Predictions of a model fitted to DFT for materials that may not exist.

[ML-r2SCAN meta-GGA] Ra2SnSe3F2 (Pnma), at 300 K: wave-like tunneling share of κ_L in percent = 8.7
[ML-r²SCAN+U] Ba₂CrVO₆ (Fm3̄m), temperature: 300 K: wave-like tunneling share of κ_L in percent = 5.3
[ML-r²SCAN+U] K₂Mn₃V₂Se₈(CSe₃) (P6₃/m), temperature: 300 K: wave-like tunneling share of κ_L in percent = 22.2
[ML-r2SCAN meta-GGA] Ca₂Pt₃O₈ (R3̄m), temperature: 300 K: wave-like tunneling share of κ_L in percent = 1.0
[ML-r2SCAN meta-GGA] CsSmCdS₃ (Cmcm), temperature: 300 K: wave-like tunneling share of κ_L in percent = 5.9
[ML-r²SCAN+U] SSnMoO₆ (P4₂nm), temperature: 300 K: wave-like tunneling share of κ_L in percent = 12.3
[ML-r2SCAN meta-GGA] LiErO2 (R-3c), at 300 K: wave-like tunneling share of κ_L in percent = 7.3
[ML-r2SCAN meta-GGA] Cu₂MgCr₄S₈ (R3̄m), temperature: 300 K: wave-like tunneling share of κ_L in percent = 13.1
[ML-r2SCAN meta-GGA] Cs₂Be₂AlBO₆ (P1̄), temperature: 300 K: wave-like tunneling share of κ_L in percent = 15.7
[ML-r²SCAN+rVV10] SZnSe₂ (Pnma), temperature: 300 K: wave-like tunneling share of κ_L in percent = 5.7
[ML-r2SCAN meta-GGA] Y₃AsO₃ (C2/m), temperature: 300 K: wave-like tunneling share of κ_L in percent = 11.1
[ML-r²SCAN+rVV10] NaErZnSe3 (Cmcm), at 300 K: wave-like tunneling share of κ_L in percent = 10.4